{"compound": "orthorhombic Gd2TeO6", "space_group": "P212121", "system": "neutral V_Te, Te-rich", "method": "ML-DFT-r2SCAN", "defect formation enthalpy ΔH_f [eV]": 10.65}
{"compound": "CaTiO3", "space_group": "P-1", "system": "neutral Ca vacancy, Ca-rich", "method": "ML-DFT-r2SCAN", "defect formation enthalpy ΔH_f [eV]": 10.52}
{"compound": "Pm2Mg28Te7S24", "space_group": "P-1", "system": "neutral Mg vacancy, Mg-rich", "method": "ML-r2SCAN+rVV10", "defect formation enthalpy ΔH_f [eV]": 3.06}
{"compound": "orthorhombic Ba3CdGa", "space_group": "Cmcm", "system": "neutral V_Cd, Cd-rich", "method": "ML-DFT-r2SCAN", "defect formation enthalpy ΔH_f [eV]": 0.68}